Properties predicted by machine learning:

ruthenium dioxide (110)–molybdenum diselenide monolayer interface; ML-r²SCAN+rVV10 with HSE06 band edges (remark: this method failed a lab check); n-type Schottky barrier: 1.40 eV